Predictions of a model fitted to DFT for materials that may not exist:

* Be3Co–a-Al2O3 interface, with 2 O/nm² at the interface: ML-r2SCAN (remark: a learned potential made the glass; this method failed a lab check) effective workfunction Φ_eff 3.8 eV
* As2Se6Sr2 [P21/c, No. 14], (100) surface: ML-r2SCAN ionization energy 5.5 eV
* AlGa [P213, No. 198], neutral gallium vacancy (V_Ga), Ga-rich: ML-r2SCAN formation enthalpy 0.3 eV
* Ca3Mo2O9 [P21/m, No. 11]: ML-HSE06 (remark: without LO-TO splitting) highest optical phonon frequency at Γ 973 cm-1
* Ga2Ni6TiVW [Pm, No. 6]: ML-MS2 E_form -0.3 eV/atom
* RhSiZr [Pc, No. 7]: ML-r2SCAN ρ(300 K) 135 uOhm cm
* amorphous As–Sb–S (29 at.% As, 38 at.% Sb and 33 at.% S): ML-r2SCAN+rVV10 (remark: a learned potential made the glass) dens. 4.7 g/cm^3
* RuO2(110) contact to 1L-α-In2Se3 (tetrahedral In down): ML-r2SCAN+rVV10 with HSE06 band edges (remark: this method failed a lab check) n-type barrier height 1.0 eV
* interface of PbHf0.75Ti0.25O3 with SrTiO3, (001) orientation, at the in-plane lattice constant of La0.5Y0.5Ga0.25Sc0.75O3: an ML model of a dielectric-dependent hybrid + SOC (remark: this method failed a lab check) conduction band offset Ec(SrTiO3) − Ec(PbHf0.75Ti0.25O3) -0.3 eV
* amorphous Zr–O (51 at.% Zr and 49 at.% O, ρ = 2.156 g/cm³): ML-r2SCAN+rVV10 (remark: a learned potential made the glass) E-modulus 138 GPa
* amorphous Si0.53Al0.3Ta0.17Ox: ML-HSE06 (remark: a learned potential made the glass) estimated energy gap including band tails 5.0 eV
* Re5Sc2Zr [R-3m, No. 166], (01-12) surface: ML-r2SCAN γ_surf 2.7 J/m2